Estimates for ideal, clean interfaces

compound & functional & remark & W_sep [J/m^2] \\
\hline
P63/mcm Sc5Ge3(10-11) on P-3m1 CaCd2As2(0001) & estimated r2SCAN+rVV10 & this method failed a lab check: work of separation & 1.6 \\
Co(0001) on GaN(11−20) (wurtzite structure) & estimated r2SCAN+rVV10 & this method failed its lab check & 2.4 \\
film of rhombohedral LaCuO2 (01-12) on monoclinic Y2Si2O7 (010) & estimated r2SCAN+rVV10 & - & 1.1 \\
film of hexagonal VP (10-10) on CsCl-type YbPd (110) & estimated r2SCAN+rVV10 & - & 2.15 \\
R-3m CuRhO2(10-14) on P42/mnm TiO2(110) & estimated r2SCAN+rVV10 & - & 2.36 \\
film of fcc Cu (111) on tetragonal PtS (001) & estimated r2SCAN+rVV10 & this method failed a lab check: work of separation & 1.59 \\
Pnma Sb2S3(100) on Pn-3m SiC2N4(110) & estimated r2SCAN+rVV10 & - & 0.17 \\
R-3c Ni3C(11-23) on P4/nmm HfSiS(001) & estimated r2SCAN+rVV10 & - & 1.72 \\
Pm-3n Nb3Ge(100) on Pm-3m TiTc(110) & estimated r2SCAN+rVV10 & - & 4.28 \\
Pm-3m ThTe(110) on Im-3m Cs(110) & estimated r2SCAN+rVV10 & - & 0.41 \\
F-43m CdS(100) on Pnma Sr2Sn(001) & estimated r2SCAN+rVV10 & - & 1.25 \\
film of cubic RuAl (100) on cubic PbTe (100) & estimated r2SCAN+rVV10 & this method failed a lab check: work of separation & 2.91 \\